Rough figures, taken from calculations and perturbed at random.

Going by approximate HSE06+SOC, the electron barrier from the first layer into the second for the GaAs₀.₈₇₅P₀.₁₂₅/Al₀.₄₃₇₅Ga₀.₅₆₂₅As heterojunction on a (001) GaAs substrate should be about -0.04 eV.
In the approximate r2SCAN (VASP, relaxed) description of the phosphorus impurity on silicon site 4 (atomic plane 1, surrounded by 2 Ti and 3 Ge) in sample 1 of the Si₀.₅Ge₀.₅/amorphous Ti₀.₆₂(Si,Ge)0.38 junction, the segregation energy from the bulk is about -1.0 eV.
The approximate HSE06+SOC prediction for the electron barrier from the first layer into the second of Al0.625Ga0.375As0.9375P0.0625/In0.125Al0.875As0.375P0.625 on GaAs(110) is about -0.51 eV.
Approximate r2SCAN | a Σ11(332) GB in W with interstitial O (site 3) and substitutional H (open site) | segregation energy per defect | about -1.8 eV
The approximate HSE06 functional places the binding energy (positive if they attract) (between neutral defects) for a Ga dopant on a Si site neighboring a Sn dopant on a Si site in α-quartz SiO₂ at about 0.22 eV.
Property: upper bound on the migration barrier (within the (0 0 1) plane); system: diffusion of interstitial Ca in θ-Al₂O₃ (2+ charge state); approximate r2SCAN value: 2.5 eV.
Our approximate r2SCAN estimate of the upper bound on the migration barrier (in all three dimensions) for W migration by the interstitial mechanism in HfO2 (Pca21, polar orthorhombic, charge +2) is 4.1 eV.
With exchange and correlation described by approximate r2SCAN, the migration barrier (at least along [2 1 0]) for vacancy-mediated Ge diffusion on the Si sublattice in 4H-SiC (neutral charge state, unpaired electrons: 2) is about 4.23 eV.
The predicted transition level above valence band (0/-1) for La on Hf's site next to Mg on Hf's site in HfO2 (Pca21), using approximate HSE06, is about 0.91 eV.
We report the approximate HSE06 transition level below conduction band (0/-2) for a Sn dopant on a Si site in β-Si₃N₄ (P6₃/m, no. 176) as 1.5 eV.
Approximate dielectric-dependent hybrid+SOC hole barrier from the first layer into the second for the β-Al₁.₅In₀.₂₅Ga₀.₂₅O₃/β-Al₀.₅Ga₁.₅O₃ heterojunction on a (−201) β-Al₁.₅In₀.₂₅Ga₀.₂₅O₃ substrate (remark: this method failed a lab check: barrier for holes): -0.04 eV.
With approximate r2SCAN, the segregation energy (from the interior of Si) for Mg in place of Ge or Si at the interface of Si on Si0.75Ge0.25(001) (1.66×10¹⁴ per cm²) (remark: the alloy is an ordered stand-in) is about -0.25 eV.
With approximate r2SCAN+rVV10 with HSE06 band edges, the conduction offset (film less substrate) for hexagonal MoS₂(0001) on top of Cu₂HgSiTe₄(103) is 0.16 eV.
With exchange and correlation described by approximate r2SCAN, the binding energy (positive if they attract) (N_O(+2) + v_O(+2) → N_O–v_O(+4)) for a N dopant on an O site neighboring the O vacancy in cubic In₂O₃ (remark: the host may rearrange around N_O–v_O(+4)) is about -0.9 eV.
